# Neural-network predictions for possibly hypothetical materials (not simulated directly)

With ML-r²SCAN+rVV10, we obtain for ordered ZnSnP<sub>1.5</sub>As<sub>0.5</sub> (C2, #5) a hole mass of 0.37 m_e.
Calculations on Bi1 O4 V1 (I4<sub>1</sub>/a, #88) with ML-r2SCAN yield a mean lattice thermal conductivity with one isotope of each element at 300 K by the Boltzmann equation in r2SCAN of 1.72 W/(m K).
With ML-r²SCAN with hybrid band edges, we obtain for Lu<sub>0.6</sub>In<sub>0.4</sub>O<sub>1.09</sub>N<sub>0.27</sub> on MoSe<sub>2</sub> monolayer (remark: a learned potential made the glass; this method failed a lab check) an electron barrier of 0.92 eV.
Calculations on a (11-20)-oriented surface of Al12 Cu7 La2 (P-3, #147) with ML-r2SCAN yield a surface energy of 1.33 J/m².
With ML-r²SCAN with HSE06 band edges, we obtain for Co incorporated on the Sc sublattice (Co<sub>Sc</sub>) in ordered Cs<sub>0.5</sub>Rb<sub>0.5</sub>ScO<sub>2</sub> (Pc, #7) (under the most favorable growth conditions for the defect) (remark: further charges may be stable) a formation energy with Fermi level in mid gap of 0.50 eV.
With ML-r²SCAN on a learned potential's paths, we obtain for Al vacancy hopping in Al12 Nb1 (Im-3, #204) (path: the easiest) a migration barrier of 0.60 eV.
With ML-HSE06, we obtain for a (100)-oriented surface of Cd3 Cr9 S15 Te1 (Pm, #6) (from the bulk band edges) an ionization potential of 5.63 eV.
With ML-r2SCAN, we obtain for Fe–B–P metallic glass (78 at.% Fe, 10 at.% B and 12 at.% P) (remark: a learned potential made the glass) a density of 7.16 g/cm³.
With ML-r2SCAN, we obtain for Mo2 Zn9 (C2/m, #12) a predicted band gap of 0.00 eV.
Calculations on the AlGaN<sub>2</sub> (10-10)–Y<sub>3</sub>Si<sub>5</sub> interface with ML-r2SCAN yield an interface energy of 0.44 J/m².
With ML-r²SCAN+rVV10, we obtain for H8 O6 P2 Si2 Sr1 (C2/c, #15) a hole mass of 6.9 m_e.
With ML-r2SCAN, we obtain for LaZr3Bi6H5 (P-42m) a formation energy of -0.44 eV per atom.